Machine-learning estimates, not calculations

| Formula | Symmetry | System | Functional | Remark | Result |
|---|---|---|---|---|---|
| monoclinic HfO2 | P21/c | Cu-Li pair (Cu_i–Li_i) | ML-predicted HSE06 hybrid DFT | - | binding energy (positive if they attract) (Cu_i(-1) + Li_i(+1) → Cu_i–Li_i(0)) 0.67 eV |
| beta-Ga2O3 | C2/m | Br on O's site next to interstitial O | ML-HSE06 hybrid DFT | shallow levels aren't counted | transition level above valence band (+1/-1) 2.52 eV |
| diamond cubic Si | Fd-3m | F-Mn pair (F_i–Mn_i) | surrogate HSE06 hybrid DFT | shallow levels aren't counted | transition level above valence band (+2/+1) 0.09 eV |
| 4H-SiC | - | complex formed by a Se atom occupying a Si lattice site and a vanadium atom occupying a Si lattice site | ML-estimated HSE06 hybrid DFT | - | binding energy (positive if they attract) (Fermi level at the conduction band's bottom) 0.44 eV |
| cubic BN | - | Be-Li pair (Be_i–Li_i) | estimated HSE06 hybrid DFT | - | binding energy (positive if they attract) (Fermi level at the valence band's top) -0.98 eV |
| alpha-quartz SiO2 | P3221 | Hf-S pair (Hf_Si–S_O) | ML-predicted HSE06 hybrid DFT | - | binding energy (positive if they attract) (between neutral defects) 0.08 eV |